The following values are all machine-learning estimates of the named functional's results, rather than calculations or measurements. Some random noise has been added.

For an extra Ru atom between lattice sites at the Si(111) face beneath a layer of Yb (remark: an idealized interface), the dopant segregation energy expected from estimated r2SCAN is -2.8 eV.
We report the estimated r2SCAN work of separation after relaxation for Ru(0001) on SrF2(110) (fluorite structure) with a sheet density of 1.2e15 O atoms per cm² between them (remark: not checked against measurements) as about 0.28 J/m².
The predicted segregation energy per dopant atom for the Cr interstitial sitting between the NiGe film and the SiGe(110) surface (remark: an idealized interface), using estimated r2SCAN, is -1.6 eV.
Estimated r2SCAN+rVV10 predicts the relaxed film-substrate work of separation for Tl(0001) bonded to C40-type TaSi2(10-11) with Cl impurities at 8.1e14 cm⁻² in between (remark: this method has passed no lab check, and failed one on pairs that react) to be 0.69 J/m2.
